According to ML-r2SCAN+U+rVV10 shifted to the HSE06 gap, MnTl3Cs3Cl8 (space group R-3m) has a 589 nm refractive index of 1.81.

According to ML-r2SCAN shifted to the HSE06 gap, BaSb4Ti4O15 (space group I4/mmm) has a 589 nm refractive index of 2.37.

According to ML-r2SCAN+rVV10 shifted to the HSE06 gap, CdLaCsSe3 (space group Cmcm) has a 589 nm refractive index of 2.43.

According to ML-r2SCAN+rVV10 shifted to the HSE06 gap, Si3H5LiO2 (space group P2_1/c) has a 589 nm refractive index of 1.81.

According to ML-r2SCAN shifted to the HSE06 gap, Ga3Be3Gd6B3S14O7 (space group P1) has a 589 nm refractive index of 2.39.

At the ML-r2SCAN shifted to the HSE06 gap level, RbZn(SeO4)(OH) (space group P21/m) shows a 589 nm refractive index of 1.66.

According to ML-r2SCAN+U shifted to the HSE06 gap, CrGaCaO4 (space group P4_122) has a 589 nm refractive index of 1.96.

According to ML-r2SCAN+U shifted to the HSE06 gap, Sr2CrVO6 (space group P1) has a 589 nm refractive index of 2.74.

According to ML-r2SCAN+rVV10 shifted to the HSE06 gap, C20H28N2O10 (space group P-1) has a 589 nm refractive index of 1.75.

At the ML-r2SCAN shifted to the HSE06 gap level, SnCuYSe3 (space group P2_1/m) shows a 589 nm refractive index of 3.59.

According to ML-r2SCAN+rVV10 shifted to the HSE06 gap, PdSn2Cl6 (space group P2_1/c) has a 589 nm refractive index of 2.32.

At the ML-r2SCAN shifted to the HSE06 gap level, Zn6ScDyAs6 (space group P-1) shows a 589 nm refractive index of 4.59.

According to ML-r2SCAN+U shifted to the HSE06 gap, Bi2SrCrO6 (space group P1) has a 589 nm refractive index of 2.38.

According to ML-r2SCAN shifted to the HSE06 gap, Tl2K3P3O12 (space group C2/c) has a 589 nm refractive index of 1.71.

At the ML-r2SCAN+rVV10 shifted to the HSE06 gap level, TlSiSe (space group R-3m) shows a 589 nm refractive index of 4.06.

At the ML-r2SCAN shifted to the HSE06 gap level, ScCoKS3 (space group P2_1/m) shows a 589 nm refractive index of 2.56.